Compound, Symmetry, Case, Functional, Remark, Result
Sn (tin), #141, single palladium impurity atom, ML-DFT-r2SCAN, -, dissolution energy from the elemental solute -0.49 eV
RaCaCo2O6, P-6m2, -, ML-r2SCAN+U, -, mh 2.60 m_e
orthorhombic Sr₂Ta₂O₇ (010) on tetragonal AgInSe₂ (110), -, -, ML-r2SCAN+rVV10 with HSE06 band edges, -, valence band discontinuity ΔEv (positive if higher in Sr₂Ta₂O₇) -2.47 eV
Ga₃Pt electrode on HfSiO₄, -, -, ML-DFT-r2SCAN, a learned potential made the glass, unrelaxed W_sep 0.43 J/m²
Al₂Sc, #65, -, ML-DFT-r2SCAN, -, bulk resistivity at room temperature 15.2 μΩ-cm
Cs3NaSn2Se3S3, C2/m, -, ML-r2SCAN+rVV10, -, heat of formation -1.08 eV atom⁻¹
Zn₂CdSe₃, #9, -, ML-r2SCAN+rVV10, -, shear modulus μ 23.0 GPa
"rhombohedral NaTmS₂ (10-14) on tetragonal Rb₂CaH₄ (001), coincidence cell 2", -, -, ML-r2SCAN+rVV10 with HSE06 band edges, 4f levels left out, valence band discontinuity ΔEv (positive if higher in NaTmS₂) 0.82 eV
"melt-quenched amorphous ZnO–Ga₂O₃–In₂O₃ (62.1 mol% ZnO, 19.3 mol% Ga₂O₃, 18.6 mol% In₂O₃)", -, -, ML-r2SCAN+rVV10, a learned potential made the glass, material density 5.87 g/cc
NaNbF6, Fm-3m, "(100) surface, from the bulk band edges", ML-DFT-r2SCAN, -, ionization potential 10.42 eV
monolayer HfSe2 on Ru(10-11), -, -, ML-r2SCAN+rVV10, -, unrelaxed work of adhesion 1.45 J/m²
In-doped Rh at 450 K, -, -, ML-DFT-r2SCAN, -, ΔG_seg (bulk → GB) -0.55 eV
PuAg₂Br₈, #12, -, ML-r2SCAN+rVV10, -, heat of formation -0.87 eV atom⁻¹
"perovskite YScO₃ (100) on an orthorhombic Ca₃VN₃ (100) substrate, coincidence cell 2", -, -, ML-r2SCAN+rVV10, this method failed a lab check, W_sep 1.13 J/m²
"Ti₃Cu electrode on Al₂O₃, with 7 O/nm² at the interface", -, -, ML-DFT-r2SCAN, a learned potential made the glass, unrelaxed W_sep 2.64 J/m²
Cr (110)/bismite-type Bi₂O₃ (010) interface, -, -, ML-r2SCAN+rVV10, this method failed a lab check, W_sep 2.05 J/m²